K5La3W4Zr4O24 [P-43m] was studied in ML-r2SCAN, where its incompressibility equals 190 GPa. Within ML-r2SCAN, a (01-11)-oriented surface of MgZrIrGa [P-3] is found to have a work function φ of 3.48 eV. Within an ML model of the study of a defect (r²SCAN, against HSE06's band edges), F at an interstitial site in SrNb8O14 [Pbam] (remark: further charges may be stable) is found to have a defect formation energy for a midgap Fermi level, minimized over the allowed atomic chemical potentials of 1.85 eV. 1L phosphorene/Cr(110) was studied in ML-r²SCAN+rVV10 with HSE06 band edges (remark: this method failed a lab check), where its electron injection barrier equals 0.63 eV. CaZrO3/Ba0.5Sr0.5HfO3 on LSAT(001) was studied in an ML model of a dielectric-dependent hybrid + SOC (remark: this method failed a lab check), where its conduction band offset ΔEc (positive if lower in CaZrO3) equals -0.32 eV. Within ML-r2SCAN, LaPt12B6 [Cmc21] is found to have an incompressibility of 212 GPa. Within ML-HSE06 + SOC, Hg0.375Cd0.625Se/In0.5625Al0.4375As0.5625Sb0.4375 on GaAs(110) (remark: this method failed a lab check) is found to have a conduction band offset ΔEc (positive if lower in Hg0.375Cd0.625Se) of 0.84 eV. A Sr-on-Bi substitution in monazite-type bismuth(III) arsenate was studied in ML-HSE06 (remark: further charges may be stable), where its (0/-) acceptor level above the valence band equals 0.52 eV. Within ML-r2SCAN, MgSnTeO6 [C2221] is found to have an estimated band gap of 2.39 eV. Within ML-r²SCAN+rVV10 with HSE06 band edges, PrScO3(001) (Pnma)/MoTe2(0001) (P63/mmc) (remark: 4f levels left out) is found to have a valence band offset ΔEv (positive if lower in MoTe2) of -1.48 eV. Within ML-r2SCAN, HfIn2Cu4Pd3 [Cmmm] is found to have a G of 44.5 GPa. Within ML-r²SCAN+rVV10, a (0001)-oriented surface of CaMg2Sb2 [P-3m1] is found to have an ionization potential (IP) of 3.98 eV. GeTiN2 [Pna21] (temperature: 300) was studied in ML-r2SCAN, where its κL (avg., isotopically pure, 300 K, r2SCAN-BTE) equals 18.3 W/m·K. A (10-10)-oriented surface of Mg6C [P-31m] was studied in ML-LDA, where its work function φ equals 3.70 eV. Rb2Cd5Os4O16 [Cm] was studied in ML-HSE06, where its clamped-ion dielectric permittivity ε(∞) equals 6.47. A Zr-on-La substitution in La2SnO5 [Pnma] was studied in an ML model of the study of a defect (r²SCAN, against HSE06's band edges, with one trapped carrier's self-interaction removed) (remark: further charges may be stable), where its defect formation energy for a midgap Fermi level, minimized over the allowed atomic chemical potentials equals 0.38 eV.